According to ML-DFT-r2SCAN, AuIrRhY (Pmmm, orthorhombic) has a 550 nm reflectance of 52.2 %.
At the ML-r²SCAN+rVV10 level, As2AuSe4 (P-3, trigonal) shows a 550 nm reflectance of 38.5 %.